Machine-learned estimates follow: all values approximate what the named method would give, and none is a calculation or measurement. Some random noise has been added.

Checked the ML-predicted r2SCAN work of separation (relaxed, with the impurity staying on whichever surface gives the lower energy) for an interface holding 2/3 ML of Cl between Rh(111) and rutile-type TiO2(110) (remark: not checked against measurements) and got 0.0 J/m².
Question: For Cu2O(111) (cuprite structure) covered first with 11.8 H atoms per square nanometre and then with Cu(111) (remark: this method failed a lab check: a work of adhesion's change between two substrates), what is the relaxed film-substrate work of separation in ML-predicted r2SCAN+rVV10? Answer: 1.27 J/m².
Evaluating the work of separation (relaxed, with the impurity staying on whichever surface gives the lower energy) for Pd(111)/delafossite-type PtCoO2(11-20) with H at a coverage of 0.67 ML between film and substrate (remark: not checked against measurements) with ML-predicted r2SCAN gives 1.6 J/m2.
Property: work of separation after relaxation; system: an interface holding Mn at a dose of 1.4e15 cm^-2 between Ag(001) and Al-ended Ti2AlN(0001) (211 MAX structure) (remark: not checked against measurements); ML-predicted r2SCAN value: 2.30 J/m².
In the case of a film of Na(110) on B-ended aluminium diboride-type TiB2(0001) with 2.8e14 atoms/cm² of F at the interface (remark: this method has passed no lab check, and failed one on pairs that react), the work of adhesion (energy per area to part the interface into relaxed surfaces, leaving the impurity where the energy is lower) from ML-predicted r2SCAN+rVV10 is 2.0 J/m2.
With ML-predicted r2SCAN+rVV10, the relaxed work of separation (impurity left on the energetically preferred surface) for an interface holding 4.3 atoms/nm² of Mn between Au(001) and anti-CdI2-type Nb2C(01-12) (remark: this method has passed no lab check, and failed one on pairs that react) is about 3.7 J/m².
The ML-predicted r2SCAN+rVV10 prediction for the work of separation (relaxed, with the impurity staying on whichever surface gives the lower energy) of CuAu(101) on B-ended NbB2(0001) (aluminium diboride structure) with N at a coverage of 1/2 ML where the two meet (remark: this method has passed no lab check, and failed one on pairs that react) is 0.8 J/m².
If you need the work of separation after relaxation for the Pt(111)/rock salt-type LiCl(110) interface after the addition of 1/3 ML of Cl (remark: not checked against measurements), ML-predicted r2SCAN gives 0.0 J/m².
For the relaxed work of adhesion for Y(0001) on HfC(001) (rock salt structure) with 8.4 B atoms per square nanometre between them (remark: not checked against measurements), the ML-predicted r2SCAN value is 2.52 J/m2.
In this work, the interfacial work of separation (both surfaces relaxed, impurity retained by the one that binds it more strongly) for an overlayer of Pd(001) on SnO2(101) (rutile structure) with C at 3.7 atoms per nm² at the buried interface (remark: this method failed a lab check: a work of adhesion's change between two substrates) at the ML-predicted r2SCAN+rVV10 level is about 1.5 J/m2.
